# A fitted model's guesses for real and hypothetical materials (not first-principles results)

With ML-r2SCAN+rVV10, we obtain for the Mo$_2$N(101) (I4$_1$/amd)/Ag$_2$MoO$_4$(110) (Fd$\bar{3}$m) interface (remark: this method failed a lab check) an ideal work of separation of 3.27 J m-2.